Values estimated by a neural network for possibly hypothetical materials

When a film of rhombohedral RbTbS₂(101̄4) on rhombohedral antimony telluride (0001) is calculated with ML-r²SCAN+rVV10 with HSE06 band edges (remark: 4f levels left out), the valence band offset (RbTbS₂ relative to Sb₂Te₃) is -0.60 eV.

We ran ML-r²SCAN with HSE06 band edges on a nitrogen-for-oxygen substitution (N_O) in Zn₂CoTaO₆ (space group Fm3̄m) (in the growth that favours it most) (remark: further charges may be stable) and found that its defect formation enthalpy with the Fermi energy at midgap is 3.23 eV.

We ran ML-r²SCAN with hybrid band edges on amorphous Y0.9Ba0.1O1.45 on SiGe3 (remark: a learned potential made the glass; this method failed a lab check) and found that its conduction band offset (Y₀.₉Ba₀.₁O₁.₄₅ relative to SiGe₃) is 2.12 eV.

We ran ML-HSE06 on Ce(BH₄)₃ (space group Fm3̄c) and found that its predicted VBM–CBM gap is 4.35 eV.

We ran ML-r²SCAN+rVV10 on Er₅Ge₃N(112̄2) (space group P6₃/mcm) and found that its E_vac − E_F is 3.36 eV.

When an orthorhombic ditungsten carbide (111)/rhombohedral RbTmS₂(101̄1) junction is calculated with ML-r²SCAN+rVV10 (remark: this method failed a lab check), the separation work is 1.36 J/m^2.

We ran ML-RPBE on Ni₇PdGe₈(1̄11) (space group P1̄) and found that its RPBE ΔE_ads(*N) is 0.91 eV.

When the (0001) surface of La3N4H3 (space group R3m) (from the bulk band edges) is calculated with ML-r2SCAN, the IP is 2.84 eV.

When C₁₀H₄In₂O₇S (space group P1̄) is calculated with ML-r²SCAN+rVV10, the hole effective mass is 6.8 mₑ.

When Ta in Ru at 750 K is calculated with ML-r2SCAN, the free energy change per solute atom on segregation from the bulk to grain boundaries is -0.25 eV.

When an amorphous SiO₂/HfO₂ stack with an oxide layer whose cations are 75% sodium and 25% europium is calculated with ML-r2SCAN (remark: a learned potential made the glass; this method failed a lab check; the HfO2 is largely crystalline), the threshold voltage shift is -1.346 V.

When the La_In + In_La antisite pair in LaLuMgIn (space group F4̄3m) (charge: 0) is calculated with ML-r2SCAN, the close anti-site pair energy is 1.53 eV.

When Cr₃OsS₆F₂ (space group Immm) is calculated with ML-r²SCAN+rVV10, the K_0 is 89 GPa.

When Ti₃PtN(211) (space group I4/mcm) is calculated with ML-PBEsol, the specific surface energy is 2.55 J/m^2.

We ran ML-r²SCAN+U on K₂RaV₂O₇(110) (space group C2/c) and found that its specific surface energy is 0.39 J/m^2.

When a calcium-for-scandium substitution (Ca_Sc) in ScBO₃ (space group R3̄c) (in the growth that favours it most) is calculated with ML-r²SCAN with HSE06 band edges (remark: further charges may be stable), the defect formation enthalpy with the Fermi energy at midgap is 0.31 eV.